Neural-network predictions for materials that may not exist (not calculations)

ML-r2SCAN meta-GGA run on La₂InRh₃Ga₄ (P4̄m2, no. 115) finished: transverse sound speed = 1.61 km/s
ML-r2SCAN meta-GGA run on TiRhIrMg (Pmmm, no. 47) finished: transverse sound speed = 3.05 km/s
ML-r2SCAN meta-GGA run on Y₃ZrCo₄Au₁₂ (P1, no. 1) finished: transverse sound speed = 1.68 km/s
ML-r2SCAN meta-GGA run on BaSrIn₄O₈ (P1̄, no. 2) finished: transverse sound speed = 2.44 km/s
ML-r2SCAN meta-GGA run on Sr₃Cu₂Al₄ (C2/m, no. 12) finished: transverse sound speed = 2.52 km/s
ML-r2SCAN meta-GGA run on SrRh₂NiAs (P4/nmm, no. 129) finished: transverse sound speed = 2.52 km/s
ML-r2SCAN+U run on Li₅Fe₃O₈ (Pmm2, no. 25) finished: transverse sound speed = 4.42 km/s
ML-r2SCAN meta-GGA run on Zr₄PtPd₃ (P4/mmm, no. 123) finished: transverse sound speed = 1.75 km/s
ML-r2SCAN meta-GGA run on Tc₂AsTe₃ (C2/m, no. 12) finished: transverse sound speed = 2.21 km/s
ML-r2SCAN meta-GGA run on Ta₂CrMn (Fm3̄m, no. 225) finished: transverse sound speed = 2.68 km/s
ML-r2SCAN+U run on Li2InFeCu3GeO7 (C2/c) finished: transverse sound speed = 3.07 km/s
ML-r2SCAN meta-GGA run on B₂MoO₆ (I4̄2m, no. 121) finished: transverse sound speed = 3.60 km/s